Estimates, from a fitted model

ML-estimated elastic constant C12 [GPa]
O₁₁Sc₂Ti₄ is 140
Mo₀.₄₆V₀.₅₄ is 153
Au₀.₅Rh₀.₅ is 184
Mn0.98Mg0.01Ca0.005Sr0.005CO3 is 95
Al₂Ge₃Mn₃O₁₂ is 119
Nb₀.₁₂Sb₀.₈₈ is 31.8
Cs2NaBiBr6 is 10.6
AlFe₂Ni₀.₉₆Pd₀.₀₄ is 137
Pt0.98Ga0.02 is 245
Br₂Ce is 15.3
ClZn₂ is 28.8
Ca(BrO3)2 is 19.3
ReV is 176
BaF₃Na is 31.0
O₄ScTa is 146
F₂₀Pt₃Zn₄ is 12.1